Surrogate-model predictions (not simulated directly)

With ML-r2SCAN meta-GGA, we obtain for Mo₈Pt₆Ga in P1̄, triclinic an E_form of -0.27 eV/atom.
Calculations on the Pb₀.₅Ba₀.₅HfO₃/BaTiO₃ interface, pseudomorphic on SrZrO₃(001) with an ML model of a dielectric-dependent hybrid+SOC (remark: this method failed a lab check) yield a ΔEc (BaTiO₃ relative to Ba₀.₅Pb₀.₅HfO₃) of -1.25 eV.
With ML-r2SCAN+rVV10, we obtain for grossite CaAl₄O₇(111̄) with a bct In(101) overlayer (remark: this method failed a lab check) a work of separation (WoS) of 0.81 J/m^2.
With ML-r2SCAN meta-GGA, we obtain for Sr₃Cu₂O₅ in Immm, orthorhombic (at a temperature of 300 K) a phonon thermal conductivity of the isotopically pure crystal of 7.5 W/mK.
With an ML model of a dielectric-dependent hybrid+SOC, we obtain for BaTiO3/PbTiO3 on KNbO3(001) (remark: this method failed a lab check) a ΔEv (BaTiO₃ relative to PbTiO₃) of -0.88 eV.
Calculations on S vacancy in Ge2As2S5 in P-3m1 with ML-HSE06 hybrid DFT (remark: further charges may be stable) yield a (+/0) defect level above the top of the valence band of 0.56 eV.
Calculations on the PbTiO₃/LaScO₃ interface, pseudomorphic on CaZr₀.₇₅Ti₀.₂₅O₃(001) with an ML model of a dielectric-dependent hybrid+SOC (remark: this method failed a lab check) yield a ΔEc (LaScO₃ relative to PbTiO₃) of 2.81 eV.
Calculations on the (511) surface of CdZnGa in Cmmm, orthorhombic with ML-r2SCAN meta-GGA yield a γ_surf of 0.51 J/m^2.
Calculations on the (201) surface of Y₃Pt₂ in C2/m, monoclinic with ML-r2SCAN meta-GGA yield a work function Φ of 3.05 eV.
With ML-r2SCAN meta-GGA, we obtain for Rb4NaLiIr2F12 in P1 an electron effective mass of 7.1 mₑ.
Calculations on the (010) surface of SbOF₃ in P2₁/c, monoclinic (from the bulk band edges) with ML-HSE06 hybrid DFT yield a VBM depth below vacuum of 11.33 eV.
Calculations on Mn3B2IrRu in P6/mmm with ML-r2SCAN meta-GGA yield a G-modulus of 110 GPa.